# Values estimated by a neural network for known or invented materials (not first-principles results)

Q: What does ML-r2SCAN shifted to the HSE06 gap give for MgTiPt2Sb2 (I-42d)?
A: The real part of the refractive index at 589 nm with the electric field perpendicular to c is 5.10.

Task: estimate the ML-r2SCAN shifted to the HSE06 gap result for Ac4O2Se3H2 (P-3m1).
Answer: real part of the refractive index at 589 nm with the electric field perpendicular to c 2.43

Task: estimate the ML-r2SCAN+U shifted to the HSE06 gap result for Fr2LiTi3Br12 (R-3m).
Answer: real part of the refractive index at 589 nm with the electric field perpendicular to c 2.03

Task: estimate the ML-r2SCAN+U shifted to the HSE06 gap result for FeCu2Ag2F9 (P-31c).
Answer: real part of the refractive index at 589 nm with the electric field perpendicular to c 1.77

Task: estimate the ML-r2SCAN+rVV10 shifted to the HSE06 gap result for GeS (R3m).
Answer: real part of the refractive index at 589 nm with the electric field perpendicular to c 5.41

Q: What does ML-r2SCAN+rVV10 shifted to the HSE06 gap give for KLaSe2 (R-3m)?
A: The real part of the refractive index at 589 nm with the electric field perpendicular to c is 2.44.

Task: estimate the ML-r2SCAN shifted to the HSE06 gap result for KMg5H4F7 (P4/mmm).
Answer: real part of the refractive index at 589 nm with the electric field perpendicular to c 1.51

Task: estimate the ML-r2SCAN shifted to the HSE06 gap result for CaZrNpO6 (P-31c).
Answer: real part of the refractive index at 589 nm with the electric field perpendicular to c 2.12